ML-r2SCAN+rVV10 predicts that melt-quenched amorphous 50TiO2·36.4HfO2·13.6La2O3 (remark: a learned potential made the glass) has an energy of formation of -3.60 eV atom⁻¹.

ML-r2SCAN+rVV10 predicts that melt-quenched amorphous Ge30Si35Te35 (remark: a learned potential made the glass) has an energy of formation of 0.12 eV atom⁻¹.